These calculated values have been blurred a little, so none is exact

Formula	Space group	System	Functional	Result
θ-Al2O3	C2/m	Ga on Al's site next to Mg on Al's site	approximate HSE06	transition level above valence band (0/-1) 1.27 eV
wurtzite GaN	-	single Sn atom replacing Ga and an extra H atom between lattice sites side by side	approximate HSE06	CBM-referenced depth of ε(+2/0) 1.28 eV